Estimates for ideal, clean interfaces

Crystal & Functional & Remark & Work of separation [J/m²] \\
\hline
Ti$_{2}$N(210) (P4$_{2}$/mnm)/Ti$_{3}$SiC$_{2}$(0001) (P6$_{3}$/mmc) stack & surrogate r2SCAN+rVV10 & - & 4.5 \\
Al(001) on Nb2C(01−11) (anti-CdI2 structure) & surrogate r2SCAN+rVV10 & this method has passed no lab check, and failed one on pairs that react & 3.2 \\
P42/mnm IrO2(101) on R3m GeTe(11-20) & surrogate r2SCAN+rVV10 & this method failed a lab check: work of separation & 1.7 \\
Hf$_{3}$Si$_{2}$(110) (P4/mbm)/WSi$_{2}$(001) (I4/mmm) stack & surrogate r2SCAN+rVV10 & - & 4.3 \\
Cu$_{2}$O(110) (Pn$\bar{3}$m)/InOF(101) (Fddd) stack & surrogate r2SCAN+rVV10 & - & 0.9 \\
Ga(010) in contact with rock salt-type LiCl(001) & surrogate r2SCAN+rVV10 & this method failed a lab check: a work of adhesion's change between two substrates & 0.3 \\
MnPt(001) (P4/mmm)/BaNb$_{7}$O$_{9}$(001) (P4/mmm) stack & surrogate r2SCAN+rVV10 & - & 2.3 \\
Al(111) on ScPO4(100) (zircon structure) & surrogate r2SCAN+rVV10 & this method failed a lab check: a work of adhesion's change between two substrates & 0.5 \\
BaAl$_{2}$O$_{4}$(10$\bar{1}$0) (P6$_{3}$22)/SrSb$_{2}$O$_{6}$(11$\bar{2}$0) (P$\bar{3}$1m) stack & surrogate r2SCAN+rVV10 & - & 2.1 \\
I41md TaP(001) on Aea2 Si2CN4(100) & surrogate r2SCAN+rVV10 & this method failed a lab check: work of separation & 3.1 \\
CoAl(110) (Pm$\bar{3}$m)/AlInN$_{2}$(100) (Pmc2$_{1}$) [wurtzite (11-20)] stack & surrogate r2SCAN+rVV10 & this method failed a lab check: work of separation & 2.2 \\
P63/mmc Ti2InN(10-10) on Pm-3m TmIn3(100) & surrogate r2SCAN+rVV10 & - & 1.6 \\